Crystal  Space group  System  Theory  Remark  Result
tetragonal Cs$_{2}$HgO$_{2}$(001) covered by CaCu5-type ThIr$_{5}$(0001)  -  -  ML-r²SCAN+rVV10  this method failed a lab check  work of separation 0.71 J m⁻²
ZrPd2Zn3  P6/mmm  -  ML-r²SCAN  -  room-temperature resistivity 27.0 μΩ·cm
ErAs/ZnO(10$\bar{1}$0) interface  -  -  ML-r²SCAN with HSE06 band edges  this method failed a lab check; 4f levels left out  E$_{c}$ − E$_{F}$ at the interface -0.15 eV
BeS  P63mc  Mo on Be's site  an ML model of the study of a defect (r²SCAN, against HSE06's band edges, with one trapped carrier's self-interaction removed)  further charges may be stable  formation energy of the defect with the Fermi level at mid-gap, under growth conditions that favour it 3.30 eV
Na3Tm2InSe6  C2/m  Sn on In's site  ML-DD-RSH-CAM  further charges may be stable; 4f levels left out  acceptor ionization energy (0/1−) 1.68 eV
Mo  Im-3m  dilute Sc solute  ML-r²SCAN  -  solution energy relative to the elemental solute -0.13 eV
monolayer TiS3 on Hf(0001)  -  -  ML-r²SCAN+rVV10  -  rigid work of separation 6.54 J m⁻²
crystalline NbTaN$_{2}$ on an a-HfSiO$_{4}$ substrate  -  -  ML-r²SCAN  a learned potential made the glass  unrelaxed work of adhesion 0.75 J m⁻²
CsAs$_{2}$Te$_{4}$  P$\bar{1}$  Pt$_{As}$ center, in the growth regime where the defect forms most readily  ML-r²SCAN+rVV10 with HSE06 band edges  further charges may be stable  defect formation energy E^f for a mid-gap Fermi level 1.38 eV
La3YHf2O10  Pccm  -  ML-r²SCAN  -  ε$_{∞}$ 4.32
cubic NdSe(100)/monoclinic Bi$_{2}$Se$_{3}$O$_{10}$(110)  -  -  ML-r²SCAN+rVV10 with HSE06 band edges  this method failed a lab check; 4f levels left out  E$_{c}$ − E$_{F}$ at the interface 0.62 eV
BL CrAgP$_{2}$S$_{6}$  -  -  ML-r²SCAN+rVV10  this method failed a lab check  work of separation 0.252 J m⁻²